These calculated values have been blurred a little, so none is exact.

Entry for beryllium interstitial migration in 3C-silicon carbide (+2 charge state): approximate HSE06 migration barrier (in all three dimensions) = 2.82 eV.
For copper interstitial migration in hexagonal boron nitride (neutral, unpaired electrons: 1), the migration barrier (within the (0 0 1) plane) at the approximate HSE06 level of theory is about 0.38 eV.
The transition level above valence band (+1/0) for the Ca(Y)–F(O) pair in cubic yttrium oxide (Ia-3), according to approximate PBE0, is about 0.8 eV.
Method: approximate r2SCAN; property: metastable transition level above valence band (-1/-2); structure: the O(F)–Hᵢ pair in fluorite calcium fluoride; value: about 5.09 eV.
Density functional theory with approximate r2SCAN puts the lowest energy found relative to the nearest pair (charge +1, 4.3 Å apart) for Mg on In's site next to a vacancy of O in bixbyite In2O3 (Ia-3) at 0.3 eV.
The entry for the Li(Mg)–Li(Mg) pair in B1 magnesium oxide records the approximate HSE06 transition level above valence band (0/-1) as about 0.54 eV.
The short answer is that the approximate r2SCAN vacancy formation energy for copper-vacancy-assisted migration of copper-site cobalt in fcc copper is 1.1 eV.
In the approximate HSE06 description of the Pt(Si)–Cᵢ pair in diamond cubic silicon (Fd-3m) (remark: Pt_Si–C_i(0) can rearrange into a lower defect; the host may rearrange around Pt_Si–C_i(0); Pt_Si–C_i can rearrange into a lower defect), the transition level below conduction band (0/-1) is about 0.1 eV.
For the upper bound on the migration barrier (in all three dimensions) of Ta migration by the interstitial mechanism in YF3 (Pnma, orthorhombic, charge +5) (remark: The lowest form's or the saddle's largest moves, in the smaller cell and then in HSE06, add up to over 0.8 Å, so HSE06's value is less sure), approximate r2SCAN yields 1.51 eV.
The approximate r²SCAN+rVV10 with HSE06 band edges data give the conduction offset (film less substrate) for Fm-3m LiBr(100) on I4/mcm Ba3TiS5(001) as about 1.33 eV.
If you need the binding energy (positive if they attract) (between neutral defects) for the Si(Ga)–Sn(In) pair in IGZO (P2/m, atomically ordered alloy), approximate HSE06 gives about 0.2 eV.
Modelling P41212 TeO2(110) on F-43m GaP(111)B with approximate r²SCAN+rVV10, one finds that the work of separation is about 0.85 J/m².
